Estimated by a model fitted to DFT

formula, symmetry, system, functional, result
HfZrO4, Pc, "W on Zr's site next to Zn on Hf's site, an ordered alloy", estimated hybrid DFT (HSE06), binding energy (positive if they attract) (W_Zr(0) + Zn_Hf(-2) → W_Zr–Zn_Hf(-2)) 0.2 eV
zircon-type ZrSiO₄, "I4₁/amd, No. 141", "Ag diffusing interstitially, 2+ charge state", estimated DFT (r2SCAN), migration barrier 0.31 eV